Q: What does ML-r2SCAN+rVV10 give for a neutral zirconium vacancy (VZr) in monoclinic Cu$_2$ZrS$_3$ in C2/m, No. 12 (Zr-rich)?
A: The defect formation enthalpy ΔH$_f$ is 6.6 eV.

Task: estimate the ML-r2SCAN result for a neutral iridium vacancy (VIr) in tetragonal ScIr in P4/mmm, No. 123 (Ir-rich).
Answer: defect formation enthalpy ΔH$_f$ 2.0 eV

Task: estimate the ML-r2SCAN result for a neutral Ti vacancy in Ti8C4H in R-3m (Ti-rich).
Answer: defect formation enthalpy ΔH$_f$ 4.2 eV

Q: What does ML-r2SCAN give for a neutral palladium vacancy (VPd) in monoclinic Mg$_2$PdAu$_2$ in C2/m, No. 12 (Pd-rich)?
A: The defect formation enthalpy ΔH$_f$ is 1.2 eV.